Estimated by a model fitted to DFT

[ML-estimated r²SCAN+rVV10] PrPt₂ (111) on top of In₆WO₁₂ (0001) (remark: this method failed a lab check: work of separation): work of separation = 2.5 J m-2
[ML-estimated r²SCAN+rVV10] Bi₂O₂Se (112) on top of SrIn₂O₄ (100): work of separation = 1.6 J m-2
[ML-estimated r²SCAN+rVV10] ScPd₃ (111) on top of Ti₂InN (0001): work of separation = 4.3 J m-2
[ML-estimated r²SCAN+rVV10] P42/mnm IrO2(110) on Cmcm NiB(010): work of separation = 2 J m-2
[ML-estimated r²SCAN+rVV10] K(110) on TiO2(110) (rutile structure) (remark: this method failed a lab check: a work of adhesion's change between two substrates): work of separation = 1.3 J m-2
[ML-estimated r²SCAN+rVV10] B₁₃C₂ (011̄5) on top of Ta₂C (011̄1): work of separation = 3.9 J m-2
[ML-estimated r²SCAN+rVV10] W₂B (001) on top of Ce₂N₂Se (011̄1) (remark: this method failed a lab check: work of separation): work of separation = 3.1 J m-2
[ML-estimated r²SCAN+rVV10] Fm-3m Rh2P(100) on Fm-3m Pt(111): work of separation = 4.2 J m-2
[ML-estimated r²SCAN+rVV10] TaSb₂ (001) on top of LaPd₃ (111): work of separation = 2.7 J m-2
[ML-estimated r²SCAN+rVV10] P-3m1 Sm2O2S(01-11) on P42/nmc ZrO2(001): work of separation = 1.3 J m-2
[ML-estimated r²SCAN+rVV10] LaPb₃ (111) on top of BAs (111)A (remark: this method failed a lab check: work of separation): work of separation = 1.8 J m-2
[ML-estimated r²SCAN+rVV10] FeCo (110) on top of KYS₂ (0001) (remark: this method failed a lab check: work of separation): work of separation = 0.4 J m-2
[ML-estimated r²SCAN+rVV10] InI (111) on top of KPrTe₂ (101̄4): work of separation = 0.4 J m-2
[ML-estimated r²SCAN+rVV10] P63/mcm Hf5Si3(0001) on P63/m Si3N4(0001) (remark: this method failed a lab check: work of separation): work of separation = 4.2 J m-2
[ML-estimated r²SCAN+rVV10] ScAl₃ (110) on top of Be (0001): work of separation = 2.4 J m-2
[ML-estimated r²SCAN+rVV10] P63/mmc VP(10-10) on I41/a CaZnF4(101) (remark: this method failed a lab check: work of separation): work of separation = 1 J m-2
[ML-estimated r²SCAN+rVV10] Cu (110) on top of WP₂ (111): work of separation = 2.8 J m-2
[ML-estimated r²SCAN+rVV10] KErTe₂ (101̄4) on top of LaCrO₃ (001): work of separation = 1 J m-2
[ML-estimated r²SCAN+rVV10] Ag(001) on ZrSi(210) (FeB structure) (remark: this method has passed no lab check, and failed one on pairs that react): work of separation = 2.1 J m-2
[ML-estimated r²SCAN+rVV10] MnAs (101̄0) on top of GeSe (100) (remark: this method failed a lab check: work of separation): work of separation = 0.5 J m-2
[ML-estimated r²SCAN+rVV10] Mg (101̄0) on top of Ca₄P₂O (001) (remark: this method failed a lab check: work of separation): work of separation = 0.8 J m-2
[ML-estimated r²SCAN+rVV10] Li (110)/K-terminated KMgF₃ (001) (remark: this method failed a lab check: a work of adhesion's change between two substrates): work of separation = 0.5 J m-2
[ML-estimated r²SCAN+rVV10] CaZnF₄ (001) on top of AgTcO₄ (001): work of separation = 0.8 J m-2
[ML-estimated r²SCAN+rVV10] SrSi₆N₈ (010) on top of Sr₂Si (010): work of separation = 1.7 J m-2